ML-r2SCAN+rVV10 predicts that orthorhombic Na2PtO2(001) grown on orthorhombic Sb2S3(100) (remark: this method failed a lab check) has a work per unit area to separate the interface into two free surfaces of 0.39 J m⁻².
ML-r2SCAN+rVV10 gives cubic CoO(100) grown on cubic PbS(110), coincidence cell 3 (remark: this method failed a lab check) a work per unit area to separate the interface into two free surfaces of 0.69 J m⁻².
ML-r2SCAN+rVV10 predicts that P4/nmm NdSF(001) on I-42d CuInSe2(101) (remark: this method failed a lab check) has a work per unit area to separate the interface into two free surfaces of 0.45 J m⁻².
ML-r2SCAN+rVV10 predicts that cubic TaC(100) grown on monoclinic HfS3(001) (remark: this method failed a lab check) has a work per unit area to separate the interface into two free surfaces of 0.78 J m⁻².
ML-r2SCAN+rVV10 gives tetragonal MnAl(101) grown on tetragonal Mo5Si3(100) (remark: this method failed a lab check) a work per unit area to separate the interface into two free surfaces of 3.40 J m⁻².
ML-r2SCAN+rVV10 predicts that trigonal Li2ZrF6(10-10) grown on rhombohedral NaHF2(01-12) (remark: this method failed a lab check) has a work per unit area to separate the interface into two free surfaces of 0.45 J m⁻².
ML-r2SCAN+rVV10 gives P63/m Si3N4(10-10) on P6/mmm NdGa2(10-11) (remark: this method failed a lab check) a work per unit area to separate the interface into two free surfaces of 2.38 J m⁻².
ML-r2SCAN+rVV10 gives tetragonal Ba2ZrS4(110) grown on monoclinic As2Te3(201) (remark: this method failed a lab check) a work per unit area to separate the interface into two free surfaces of 0.27 J m⁻².